Q: What does ML-r2SCAN+rVV10 give for TiHf2N3 [C2/m, #12]?
A: The G is 182 GPa.